Thanks — so RbGa<sub>2</sub>Ag<sub>3</sub>Se<sub>5</sub> has an ML-estimated average atomic volume of 25.5 Å³/atom, right?